Formula, Space group, Functional, Bulk elastic modulus [GPa]
Mg2Pd3In3, #193, ML-DFT-r2SCAN, 92
Si3C5N5, #19, ML-r2SCAN+rVV10, 41